Estimates for ideal, clean interfaces

tetragonal MnGa(001)/monoclinic CuAl(10-1) stack
functional: ML-predicted r2SCAN+rVV10
W_sep: 3.2 J/m²

fcc Al(110)/L12 ScRh₃(110) stack
functional: ML-predicted r2SCAN+rVV10
W_sep: 6 J/m²

P4/mbm Hf3Si2(100) on P-3m1 Sb2Te(0001)
functional: ML-predicted r2SCAN+rVV10
W_sep: 2 J/m²

hexagonal Zr₅Si₃(0001)/rock-salt ErAs(100) stack
functional: ML-predicted r2SCAN+rVV10
W_sep: 2 J/m²

P4/mmm TiAl(110) on P6/mmm YCo5(0001)
functional: ML-predicted r2SCAN+rVV10
W_sep: 4.1 J/m²

fcc Au(111)/rhombohedral Ca₂PI(0001) stack
functional: ML-predicted r2SCAN+rVV10
remark: this method failed a lab check: work of separation
W_sep: 0.3 J/m²

monoclinic Pd₅B₂(100)/D03 Fe₃Si(110) stack
functional: ML-predicted r2SCAN+rVV10
W_sep: 3.4 J/m²

orthorhombic Ca₂Si(100)/orthorhombic Mg₂SiO₄(100) stack
functional: ML-predicted r2SCAN+rVV10
W_sep: 1.4 J/m²

Pm-3m Ba3SnO(111) on F-43m ZnS(111)A
functional: ML-predicted r2SCAN+rVV10
remark: this method failed a lab check: work of separation
W_sep: 1.6 J/m²

cubic ScPd₃(111)/1:2 ordered perovskite Ba₃MgNb₂O₉(0001) stack
functional: ML-predicted r2SCAN+rVV10
remark: this method failed a lab check: work of separation
W_sep: 1.9 J/m²

tetragonal TaAs(001)/trigonal CaMg₂Bi₂(0001) stack
functional: ML-predicted r2SCAN+rVV10
remark: this method failed a lab check: work of separation
W_sep: 1.9 J/m²

cubic LaTe(100)/hexagonal Ru(10-10) stack
functional: ML-predicted r2SCAN+rVV10
W_sep: 2.6 J/m²

Pm-3m ScPt(110) on F-43m ScAuSn(110)
functional: ML-predicted r2SCAN+rVV10
remark: this method failed a lab check: work of separation
W_sep: 2.6 J/m²

cubic TiW(110) [bcc (110)]/C15 YPt₂(110) stack
functional: ML-predicted r2SCAN+rVV10
W_sep: 4.3 J/m²

Fm-3m PbSe(100) on I4/mmm KrF2(101)
functional: ML-predicted r2SCAN+rVV10
W_sep: 1.5 J/m²

antifluorite Rh₂P(110)/bcc Li(110) stack
functional: ML-predicted r2SCAN+rVV10
W_sep: 2.6 J/m²